Values estimated by a neural network for known or invented materials

[ML-DFT (r2SCAN)] Li2ZrGe2O7 (space group P-1): incompressibility = 83 GPa
[ML-hybrid DFT (HSE06)] glassy S-Sb-Ga (24 at.% Sb and 7 at.% Ga, balance S) (remark: a learned potential made the glass): predicted band gap (tail states excluded) = 1.93 eV